# Approximate values from a learned model for possibly hypothetical materials (not simulated directly)

ML-r²SCAN with HSE06 band edges gives B on Si's site in Si5O(PO4)6 (R-3) (in the growth that favours it most) (remark: further charges may be stable) a defect formation energy at mid-gap of 0.38 eV.